Learned estimates of DFT results for possibly hypothetical materials:

crystal, symmetry, functional, bandwidth of hyperbolic dispersion [eV]
ScAu8Zn2, C2/m, ML-DFT-r2SCAN, 0.000
orthorhombic intermetallic Ca3Ir4Al2, Pmm2, ML-DFT-r2SCAN, 0.000
tetragonal calcium yttrium telluride (Ca4YTe5), P-4m2, ML-r2SCAN+rVV10, 0.297
tetragonal intermetallic SrMgSn2, P4/mmm, ML-DFT-r2SCAN, 0.000
orthorhombic intermetallic NbTiCu, Imma, ML-DFT-r2SCAN, 0.000
orthorhombic intermetallic PdZn, Cmcm, ML-DFT-r2SCAN, 0.000
Ta2Rh4Zn3, C2/m, ML-DFT-r2SCAN, 0.000
IrPd7Bi2Sb6, P42/mmc, ML-DFT-r2SCAN, 0.000
tetragonal LaBAsO, P4/nmm, ML-DFT-r2SCAN, 0.903
In8GaSn2, Immm, ML-DFT-r2SCAN, 0.000
In4GaTe3, Cmmm, ML-r2SCAN+rVV10, 0.000
orthorhombic intermetallic Nb12Ti3In, Pmmm, ML-DFT-r2SCAN, 0.000